Estimated by a model fitted to DFT

We ran ML-estimated HSE06 on In on Si's site next to interstitial Co in 4H-SiC (P63mc) (remark: shallow levels aren't counted) and found that its trap level Et − Ev (0/-) is 2.98 eV.